None of the values below was calculated or measured; each is a machine-learned estimate of what the named method would yield. Some random noise has been added.

According to estimated r²SCAN+rVV10, the relaxed work of separation (cost per unit area of detaching the film, with the impurity on the more favourable face) for an overlayer of chromium(110) on rhombohedral oxyfluoride-type yttrium oxyfluoride (0001) with Si at an areal density of 11.1 nm^-2 at the buried interface (remark: this method failed a lab check: a work of adhesion's change between two substrates) equals 0.5 J/m^2.
Estimated relaxed film-substrate work of separation for tin(100) on rhombohedral MoB2-type molybdenum diboride (10-14) with 9.6 atoms/nm² of O where the two meet (remark: not checked against measurements) (estimated DFT (r2SCAN)): 0.7 J/m^2.
Result for gold(001) on Si-terminated FeSi-type cobalt monosilicide (111) with 3.0 atoms/nm² of S where the two meet (remark: not checked against measurements), estimated DFT (r2SCAN) level, relaxed adhesion energy (work per area to split the interface, minimized over which surface keeps the impurity): 1.4 J/m^2.
The estimated r²SCAN+rVV10 data give the relaxed separation work for the silver(111)/Sr-terminated orthorhombic perovskite-type strontium hafnate (010) interface with 4.0 atoms of C per square nanometre (remark: this method failed a lab check: a work of adhesion's change between two substrates) as 1.26 J/m^2.
As for a layer of titanium aluminide (101) on a substrate of orthorhombic perovskite-type calcium zirconate (001) with Cl at 0.29 monolayer coverage sandwiched between them (remark: not checked against measurements), the relaxed work of separation with estimated DFT (r2SCAN) comes out at about 0.2 J/m^2.
Estimated DFT (r2SCAN) | indium(101) on Sr-terminated cubic perovskite-type strontium molybdate(IV) (001) with 8.9e14 atoms/cm² of H between them (remark: not checked against measurements) | relaxed interfacial work of separation | 0.5 J/m^2
The table lists the estimated r²SCAN+rVV10 work of separation (relaxed, with the impurity staying on whichever surface gives the lower energy) for silver(001) deposited over 9.1 atoms/nm² of H on tugarinovite-type tungsten dioxide (111) (remark: this method has passed no lab check, and failed one on pairs that react) as 1.0 J/m^2.
The estimated r²SCAN+rVV10 data give the work of separation after relaxation for the interface between Al3Sc(111) and Al-terminated 211 MAX-type Ta2AlC(0001) containing 5.7 atoms/nm² of O (remark: this method has passed no lab check, and failed one on pairs that react) as 1.6 J/m^2.
With exchange and correlation described by estimated DFT (r2SCAN), the separation energy per unit area (after relaxation, impurity kept on the side that minimizes the energy) for a layer of nickel monoaluminide (110) on a substrate of Y-terminated aluminium diboride-type yttrium diboride (0001) with 0.56 ML of F sandwiched between them (remark: not checked against measurements) is 0.06 J/m^2.
For the iridium(111)/ilmenite-type zinc metatitanate (0001) interface after the addition of 7.9 H atoms per square nanometre (remark: not checked against measurements), the relaxed adhesion energy (work per area to split the interface, minimized over which surface keeps the impurity) expected from estimated DFT (r2SCAN) is 0.4 J/m^2.
